Surrogate-model predictions

ML-r2SCAN+rVV10 predicts that F-43m GaAs(111)A on F-43m InP(111)B has a work of separation (WoS) of 2.4 J/m2. ML-r2SCAN+rVV10 gives cubic SnTe(111)/cubic K2O(111) a work of separation (WoS) of 1.1 J/m2.